Learned estimates of DFT results for known or invented materials

| Formula | Functional | Remark | Formation energy [eV/atom] |
|---|---|---|---|
| non-crystalline zirconium hafnium niobium oxide (Hf/(Zr+Hf+Nb) = 0.21, Nb/(Zr+Hf+Nb) = 0.12) | ML-r²SCAN+rVV10 | a learned potential made the glass | -3.57 |
| amorphous As oxynitride with 17% N | ML-r²SCAN+rVV10 | a learned potential made the glass | -1.31 |
| non-crystalline Se-Si-Te (30 at.% Si and 9 at.% Te, balance Se) | ML-r²SCAN+rVV10 | a learned potential made the glass | -0.33 |
| non-crystalline titanium niobium silicon oxide (Nb/(Ti+Nb+Si) = 0.21, Si/(Ti+Nb+Si) = 0.2) | ML-r²SCAN+rVV10 | a learned potential made the glass | -3.11 |
| amorphous Zn82Sn18 oxide | ML-r²SCAN+rVV10 | a learned potential made the glass | -1.60 |
| amorphous Sn56Te24Se12In8 | ML-r²SCAN+rVV10 | a learned potential made the glass | -0.08 |
| non-crystalline Se-B-As-Te (25 at.% B, 11 at.% As and 10 at.% Te, balance Se) | ML-r²SCAN+rVV10 | a learned potential made the glass | -0.21 |
| amorphous B47Si33Y20 oxide | ML-r²SCAN+rVV10 | a learned potential made the glass | -2.96 |
| non-crystalline aluminum strontium oxide (Al0.81Sr0.19O1.405) | ML-r²SCAN+rVV10 | a learned potential made the glass | -3.26 |
| amorphous Mg47Al35B12Si6 oxide | ML-r²SCAN+rVV10 | a learned potential made the glass | -3.00 |
| non-crystalline Co-N-Ta-Cu (26 at.% N, 20 at.% Ta and 8 at.% Cu, balance Co) | ML-r²SCAN | a learned potential made the glass | -0.13 |
| non-crystalline lanthanum hafnium magnesium aluminum oxide (Hf/(La+Hf+Mg+Al) = 0.14, Mg/(La+Hf+Mg+Al) = 0.08, Al/(La+Hf+Mg+Al) = 0.04) | ML-r²SCAN+rVV10 | a learned potential made the glass | -3.64 |
| non-crystalline La-In-O (cation ratio La:In = 78:22) | ML-r²SCAN+rVV10 | a learned potential made the glass | -3.26 |
| non-crystalline Te-Ge-As (10 at.% Ge and 8 at.% As, balance Te) | ML-r²SCAN+rVV10 | a learned potential made the glass | 0.11 |
| amorphous Fe77Co13P10 | ML-r²SCAN | a learned potential made the glass | -0.01 |
| non-crystalline SiBaON (35.1 at.% Si, 5.7 at.% Ba, 26.1 at.% O and 33.2 at.% N) | ML-r²SCAN+rVV10 | a learned potential made the glass | -1.91 |
| non-crystalline Se-Ge-As-Nb (30 at.% Ge, 12 at.% As and 8 at.% Nb, balance Se) | ML-r²SCAN+rVV10 | a learned potential made the glass | -0.21 |
| non-crystalline S-Si-Te (18 at.% Si and 11 at.% Te, balance S) | ML-r²SCAN+rVV10 | a learned potential made the glass | -0.29 |
| amorphous Zr31Cu33W23N13 | ML-r²SCAN | a learned potential made the glass | -0.22 |
| non-crystalline zinc silicon oxide (Si/(Zn+Si) = 0.34) | ML-r²SCAN+rVV10 | a learned potential made the glass | -2.18 |
| non-crystalline silicon yttrium potassium oxide (Y/(Si+Y+K) = 0.33, K/(Si+Y+K) = 0.15) | ML-r²SCAN+rVV10 | a learned potential made the glass | -3.26 |
| non-crystalline barium titanium hafnium silicon oxide (Ti/(Ba+Ti+Hf+Si) = 0.29, Hf/(Ba+Ti+Hf+Si) = 0.17, Si/(Ba+Ti+Hf+Si) = 0.07) | ML-r²SCAN+rVV10 | a learned potential made the glass | -3.39 |
| amorphous Si29Te42Se29 | ML-r²SCAN+rVV10 | a learned potential made the glass | -0.14 |
| amorphous Si60Ta29Ca11 oxide | ML-r²SCAN+rVV10 | a learned potential made the glass | -3.02 |